These calculated values have been blurred a little, so none is exact.

Approximate r2SCAN (Ansatz, on VASP's structure) segregation energy E_seg from the bulk for B for Si in plane 3 (site 1, with 4 Si as neighbours) at a contact of amorphous Ti0.50Si0.50 on Si, sample 5: about -0.79 eV.
For the Sn-doped a-Ti₀.₅₀Si₀.₅₀/Si contact (sample 14, dopant on Si site 1 in plane 4, with 4 Si neighbors), approximate r2SCAN (Ansatz, on VASP's structure, k points: 4, spin orbit: False) gives the segregation energy E_seg from the bulk as about -0.1 eV.
Going by approximate r2SCAN (VASP, relaxed), the segregation energy E_seg from the bulk for Sn_Si in the film at the a-Ti₀.₅₀Si₀.₅₀/Si interface (wide sample 4, site 22, coordination: 8 Ti, 2 Si) should be about 0.6 eV.
The segregation energy E_seg from the bulk that approximate r2SCAN (VASP, relaxed, k points: 4, spin orbit: False) assigns to In for Si in plane 4 (site 4, with 4 Si as neighbours) at a contact of amorphous Pt0.50Si0.50 on Si, sample 1 is about -0.24 eV.
For the segregation energy E_seg from the bulk for the Sn-doped a-Ni₀.₅₀Si₀.₅₀/Si contact (sample 4, dopant on Si site 3 in plane 3, with 4 Si neighbors), the approximate r2SCAN (VASP, unrelaxed, k points: 4, spin orbit: False) value is about 0.02 eV.
In approximate r2SCAN (Ansatz, unrelaxed), the segregation energy E_seg from the bulk associated with the Si/amorphous Ti₀.₅₀Si₀.₅₀ interface (sample 14) with B in place of Si at site 4 of layer 2 (neighboring atoms: 3 Ti and 3 Si) is about -0.80 eV.
In this work, the segregation energy E_seg from the bulk for Sb for Ge in plane 4 (site 3, with 1 Ge and 3 Si as neighbours) at a contact of amorphous Ti0.50(Si,Ge)0.50 on Si0.5Ge0.5, sample 4 at the approximate HSE06+SOC level is -0.35 eV.
For a system consisting of S_Si in the film at the a-Ti₀.₅₀Si₀.₅₀/Si interface (wide sample 8, site 2, coordination: 5 Ti, 1 Si), the approximate r2SCAN (VASP, relaxed) segregation energy E_seg from the bulk is -3.0 eV.
Based on approximate r2SCAN (VASP, relaxed, spin orbit: False), the segregation energy E_seg from the bulk for the Si/amorphous Hf₀.₅₀Si₀.₅₀ interface (sample 3) with In in place of Si at site 1 of layer 2 (neighboring atoms: 1 Hf and 4 Si) is estimated at about -1.53 eV.
